NaCuAg₄Ru₂F₁₃ in C2/m, #12 by ML-r2SCAN+rVV10 → me* 13.0 mₑ
CsK₇CaMg₇Bi₈ in Pm, #6 by ML-r2SCAN+rVV10 → me* 0.120 mₑ
CsVPH₃O₇ in P2₁/c, #14 by ML-r²SCAN → me* 8.0 mₑ
C₁₈H₂₀N₆O₁₀ in C2, #5 by ML-r2SCAN+rVV10 → me* 9.3 mₑ
Sc₆H₆Br₂ClF₉ in P1̄, #2 by ML-r2SCAN+rVV10 → me* 8.3 mₑ
Y₅Lu₃RhBrO₁₃ in C2/m, #12 by ML-r²SCAN → me* 3.7 mₑ
TiTaMoO₆ (titanium tantalum molybdenum oxide) in P3̄1c, #163 by ML-r2SCAN+U → me* 2.30 mₑ
Li₆CrCoO₄F₄ in P1̄, #2 by ML-r²SCAN → me* 6.5 mₑ
RbCrW₂O₈ (rubidium chromium tungsten oxide) in P3̄m1, #164 by ML-r2SCAN+U → me* 2.70 mₑ
RbTlFeCrVO₅(PO₄) in Pnma, #62 by ML-r2SCAN+U → me* 13.2 mₑ
C₁₆H₁₃ClN₂O₃ in Cc, #9 by ML-r2SCAN+rVV10 → me* 8.4 mₑ
Li₂RbAlF₆ (lithium rubidium aluminum fluoride) in C2/c, #15 by ML-r²SCAN → me* 0.60 mₑ
Ge₈H₁₀N₈O₂ in P2₁/c, #14 by ML-r2SCAN+rVV10 → me* 0.93 mₑ
B₂P₂O₇F₂ in P3̄, #147 by ML-r²SCAN → me* 0.63 mₑ
BaLa2Cr8O22 in Pbcn by ML-r2SCAN+U → me* 24.4 mₑ
Na₃CuF₆ (sodium copper fluoride) in R3̄, #148 by ML-r²SCAN → me* 31 mₑ
C20H24CdCl2N8 in P-1 by ML-r2SCAN+rVV10 → me* 7.2 mₑ
SnW₃(PO₄)₆ in P1, #1 by ML-r2SCAN+U → me* 7.8 mₑ
ZnGaAlTe₂Se₂ in C2, #5 by ML-r2SCAN+rVV10 → me* 0.277 mₑ
SOF₂ in P2₁/c, #14 by ML-r2SCAN+rVV10 → me* 4.1 mₑ
BaPb₂O₂S in P2₁/m, #11 by ML-r2SCAN+rVV10 → me* 0.62 mₑ
Li2CrIO4 in Pnma by ML-r2SCAN+U → me* 2.71 mₑ
Li₃MgSbO₅ in F4̄3m, #216 by ML-r²SCAN → me* 0.49 mₑ
Ti₃TeCl₇ in P3m1, #156 by ML-r2SCAN+U+rVV10 → me* 6.1 mₑ
KDyO₂ (potassium dysprosium oxide) in R3̄m, #166 by ML-r²SCAN → me* 0.67 mₑ
RbAu(MoO₄)₂ in C2/c, #15 by ML-r²SCAN → me* 5.3 mₑ
Na₂CdGeS₄ in I4̄m2, #119 by ML-r2SCAN, without spin-orbit coupling, over all directions → me* 0.32 mₑ
Na₃Zn₂OsO₆ (sodium zinc osmium oxide) in C2/m, #12 by ML-r²SCAN → me* 4.8 mₑ
Dy₂PdGeO₆ in C2/c, #15 by ML-r²SCAN → me* 3.3 mₑ
Sr₂Mg₂P₃ (strontium magnesium phosphide) in C2/m, #12 by ML-r2SCAN+rVV10 → me* 0.55 mₑ
Al₂FeS₃Br₁₄Cl₇ in P6₃mc, #186 by ML-r2SCAN+U+rVV10 → me* 13.2 mₑ
Fr3Cs2As5H5 in Amm2 by ML-r2SCAN+rVV10 → me* 0.61 mₑ